Rough figures, taken from calculations and perturbed at random.

The short answer is that the approximate HSE06 migration barrier (in all three dimensions) for migration of the Si interstitial in anatase TiO2 (charge state +4) is about 2.20 eV.
The value we adopt for the approximate HSE06 migration barrier (within the (0 0 1) plane) of migration of the Ga interstitial in wurtzite AlN (charge state +1) is about 0.29 eV.
Method: approximate HSE06; property: migration barrier (in all three dimensions); structure: vacancy-mediated S diffusion on the O sublattice in garnet Y3Al5O12 (charge state +2); value: about 2.0 eV.
This section concerns Zn migration by the interstitial mechanism in SiGe (F-43m, ordered zinc-blende, charge +2), whose migration barrier (in all three dimensions) in approximate HSE06 is 0.1 eV.
With approximate r²SCAN, the migration barrier (in all three dimensions) for vacancy-mediated Sn diffusion on the B sublattice in zinc-blende BN (charge state -2) is about 4.60 eV.
For migration of the Co interstitial in hexagonal BN (charge state 0, unpaired electrons: 1), the migration barrier (within the (0 0 1) plane) at the approximate r²SCAN level of theory is about 0.42 eV.
For S migration by the vacancy mechanism in HfO2 (P21/c, monoclinic, on O's site, paired with a vacancy of O, charge +2), the migration barrier (within the (1 0 0) plane) at the approximate r²SCAN level of theory is 2.65 eV.
Method: approximate r²SCAN; property: migration barrier (along [0 1 1]); structure: migration of the N interstitial in diamond-cubic Si (charge state +1) (remark: The lowest form's or the saddle's largest moves, in the smaller cell and then in HSE06, add up to over 0.8 Å, so HSE06's value is less sure); value: 0.9 eV.
For the migration barrier (within the (0 0 1) plane) for migration of the Ta interstitial in wurtzite ZnO (charge state +3) (remark: In r2SCAN a form with the displaced host atom further from the guest, or the host further rearranged, lies up to 0.6 eV below the lowest compact form; In r2SCAN, at the highest saddle, a mostly filled level lies 0.18 eV above the host's conduction edge, so with that method's gap the defect may not hold this charge there), the approximate r²SCAN value is 1.10 eV.
This section concerns vacancy-mediated F diffusion on the O sublattice in θ-Al2O3 (charge state +1) (remark: At the highest saddle the closed shell isn't the lowest electronic state), whose migration barrier (along [0 1 0]) in approximate HSE06 is about 4.09 eV.
For migration of the N interstitial in corundum Al2O3 (charge state +3) (remark: r2SCAN's barrier changed by +0.36 eV from the smaller supercell to the larger, so it may not be converged in the cell's size), the migration barrier (in all three dimensions) expected from approximate HSE06 is about 2.93 eV.
For a system consisting of migration of the N interstitial in hcp Co, the approximate r²SCAN migration barrier (within the (0 0 1) plane) is 1.50 eV.
For As migration by the vacancy mechanism in CoSi2 (Fm-3m, fluorite-type, on Si's site, paired with a vacancy of Si), the migration barrier (in all three dimensions) expected from approximate r²SCAN is 2.17 eV.
Question: For migration of the Cl interstitial in zircon-type ZrSiO4 (charge state +1), what is the migration barrier (along [0 0 1]) in approximate r²SCAN? Answer: 0.20 eV.
